1. TiRe gate electrode on amorphous SiO₂: ML-r2SCAN (remark: a learned potential made the glass) work per unit area to separate the interface without relaxation 2.73 J/m^2
2. RuSr gate electrode on amorphous ZrO₂: ML-r2SCAN (remark: a learned potential made the glass) work per unit area to separate the interface without relaxation 2.55 J/m^2
3. Ta₃Pt gate electrode on amorphous SiO₂: ML-r2SCAN (remark: a learned potential made the glass) work per unit area to separate the interface without relaxation 2.05 J/m^2
4. YNb gate electrode on amorphous SiO₂: ML-r2SCAN (remark: a learned potential made the glass) work per unit area to separate the interface without relaxation 2.91 J/m^2
5. crystalline Mo₃WC₄ gate electrode on amorphous Al₂O₃: ML-r2SCAN (remark: a learned potential made the glass) work per unit area to separate the interface without relaxation 0.88 J/m^2
6. Si3Cu on amorphous HfSiO4: ML-r2SCAN (remark: a learned potential made the glass) work per unit area to separate the interface without relaxation 1.14 J/m^2
7. Pt3Cu on amorphous ZrO2 with 4.5 O/nm² between them: ML-r2SCAN (remark: a learned potential made the glass) work per unit area to separate the interface without relaxation 2.27 J/m^2
8. largely disordered Rh₃Zr gate electrode on amorphous ZrO₂, with 2 O/nm² at the interface: ML-r2SCAN (remark: a learned potential made the glass) work per unit area to separate the interface without relaxation 3.97 J/m^2
9. crystalline Y₃WN₄ gate electrode on amorphous HfO₂, with 2 O/nm² at the interface: ML-r2SCAN (remark: a learned potential made the glass) work per unit area to separate the interface without relaxation 3.88 J/m^2
10. Co₃Zr gate electrode on amorphous ZrO₂, with 2 O/nm² at the interface: ML-r2SCAN (remark: a learned potential made the glass) work per unit area to separate the interface without relaxation 3.61 J/m^2
11. Al₃Au gate electrode on amorphous Al₂O₃, with 2 O/nm² at the interface: ML-r2SCAN (remark: a learned potential made the glass) work per unit area to separate the interface without relaxation 2.18 J/m^2
12. largely disordered NiTa gate electrode on amorphous HfO₂: ML-r2SCAN (remark: a learned potential made the glass) work per unit area to separate the interface without relaxation 3.52 J/m^2
13. W₃V gate electrode on amorphous HfO₂: ML-r2SCAN (remark: a learned potential made the glass) work per unit area to separate the interface without relaxation 3.11 J/m^2
14. Mo₃Ti gate electrode on amorphous ZrO₂: ML-r2SCAN (remark: a learned potential made the glass) work per unit area to separate the interface without relaxation 3.31 J/m^2
15. largely disordered Cr₃Ca gate electrode on amorphous HfSiO₄: ML-r2SCAN (remark: a learned potential made the glass) work per unit area to separate the interface without relaxation 3.14 J/m^2
16. Ti₃La gate electrode on amorphous SiO₂: ML-r2SCAN (remark: a learned potential made the glass) work per unit area to separate the interface without relaxation 2.50 J/m^2